Values estimated by a neural network for real and hypothetical materials (not calculations):

When orthorhombic La4Pd3Si [Pmm2] is calculated with ML-r²SCAN, the shear modulus is 17.3 GPa.
We ran ML-r2SCAN+rVV10 on orthorhombic LiSr3Rb [Cmcm] and found that its estimated band gap is 0.00 eV.
We ran ML-r²SCAN on a single silicon impurity atom in hexagonal Zr [P6/mmm] and found that its heat of solution from its element is -0.95 eV.
When the (010) orthorhombic Cu2PtI3 surface [Imm2] is calculated with ML-r²SCAN, the surface energy is 0.07 J/m2.
We ran ML-r²SCAN on amorphous Al0.89Sr0.09Zr0.02O1.465 (remark: a learned potential made the glass) and found that its static dielectric constant is 9.1.
We ran ML-r2SCAN+rVV10 on triclinic SiB9H11O2F3 [P-1] and found that its estimated band gap is 4.71 eV.
We ran ML-r2SCAN with HSE06 band edges on the Ti2AlC/ZnTe (110) interface (remark: this method failed a lab check) and found that its electron barrier is 0.90 eV.
We ran ML-r²SCAN on the (100) cubic TaTi2Ge surface [Fm-3m] and found that its surface energy is 2.02 J/m2.